Estimates, from a fitted model

# ML-estimated elastic constant c12 [gigapascals]; ML-estimated melting point [kelvin]; ML-estimated thermal conductivity κ [W/(m K)]; ML-estimated indentation hardness [GPa]
Rb3V3CuF20: 11.4 601 1.0 1.97
In3CoAs4: 45.1 1059 4.2 3.81
CdTe0.96Se0.04: 38.1 1303 3.3 0.63
SbN: 29.3 1033 12 4.31
Al0.6Fe1.4O3 (No. 167): 157 1839 10 11.1
La4CuIn12: 37.0 1204 18 2.24
Mn2.0655La0.3645Al1.98Ca0.12Fe0.47Ge3O12: 117 1613 3.2 11.2
Ca2HfSnO6: 114 2539 3.8 8.9
V0.88Mo0.12: 136 2055 28 3.47
B2WO6: 35.4 1141 8 7.9
HoNi2B2Ga: 108 1630 21 10.0
Ba0.4Sr0.6MnTeO6 (No. 149): 87 1604 2.8 6.0
Nb0.2V0.8 (No. 229): 126 1996 19 3.13
Fe0.1736Pd0.6944Si2: 112 1211 18 9.0
CdHg2BrCl3: 16.8 572 0.39 0.461
Te0.9P0.1: 16.4 574 1.2 0.91